Estimates, from a fitted model

# ML-estimated bulk modulus B [GPa]; ML-estimated formation enthalpy [eV/atom]
Mn3SiO 128 -0.86
LaGaPd 79 -0.85
MgO2 151 -2.08
YbHgAs3Pd18 160 -0.38
C0.273Ni0.637Se2 43.8 -0.16
Pd3Sb 150 -0.48
Lu2Te2O7 84 -2.44
Ge0.85Sn0.15Se 33.7 -0.30
orthorhombic CuInRh14 [Imma] 239 -0.04
CdHBrO4 34.3 -0.60
CaMnAsF 58 -2.07
YbSr2Bi2 36.2 -1.04
Al4ZnNiO8 217 -2.95
Eu3P6N8O6 105 -1.82
NiMoC2 272 -0.05
TlZn2GeHO6 93 -1.51
PbSiO4 91 -1.94
YSn3B [P4mm] 72 -0.41
ReRh3Br9Cl4 17.7 -0.61
Ce3P8O17 39.0 -2.65
SrICl 30.7 -2.44
Cu2.75Yb0.25N0.98O0.05 128 -0.07
CoH 196 0.01
EuCr2Fe3S7 74 -0.93